Values estimated by a neural network for known or invented materials (not simulated directly).

| Crystal | Theory | Remark | EWF [eV] |
|---|---|---|---|
| Zn3V on amorphous ZrO2 | ML-r²SCAN | a learned potential made the glass; this method failed a lab check | 3.92 |
| Ca₃W/a-Al₂O₃ gate stack | ML-r²SCAN | a learned potential made the glass; this method failed a lab check | 3.28 |
| crystalline Sr3Pd on amorphous Al2O3 with 4.5 O/nm² between them | ML-r²SCAN | a learned potential made the glass; this method failed a lab check | 3.18 |
| VNi on amorphous Al2O3 | ML-r²SCAN | a learned potential made the glass; this method failed a lab check | 4.19 |
| AuBe/a-ZrO₂ gate stack, with 2 interfacial O atoms per nm² | ML-r²SCAN | a learned potential made the glass; this method failed a lab check | 3.98 |
| Ru₃Sc/a-Al₂O₃ gate stack | ML-r²SCAN | a learned potential made the glass; this method failed a lab check | 3.96 |
| CrHf/a-ZrO₂ gate stack | ML-r²SCAN | a learned potential made the glass; this method failed a lab check | 3.72 |
| HfMo on amorphous HfSiO4 with 2 O/nm² between them | ML-r²SCAN | a learned potential made the glass; this method failed a lab check | 4.03 |
| largely disordered Tl3Ti on amorphous HfSiO4 | ML-r²SCAN | a learned potential made the glass; this method failed a lab check | 3.97 |
| Ir₃Y/a-ZrO₂ gate stack | ML-r²SCAN | a learned potential made the glass; this method failed a lab check | 4.04 |
| IrFe/a-Al₂O₃ gate stack | ML-r²SCAN | a learned potential made the glass; this method failed a lab check | 4.75 |
| crystalline SiMoC₂/a-SiO₂ gate stack | ML-r²SCAN | a learned potential made the glass; this method failed a lab check | 4.19 |
| Ba₃Lu/a-ZrO₂ gate stack | ML-r²SCAN | a learned potential made the glass; this method failed a lab check | 3.55 |
| Re₃Fe/a-Al₂O₃ gate stack, with 4.5 interfacial O atoms per nm² | ML-r²SCAN | a learned potential made the glass; this method failed a lab check | 4.81 |
| CoZn/a-ZrO₂ gate stack | ML-r²SCAN | a learned potential made the glass; this method failed a lab check | 3.86 |
| Au₃Pt/a-HfSiO₄ gate stack | ML-r²SCAN | a learned potential made the glass; this method failed a lab check | 5.27 |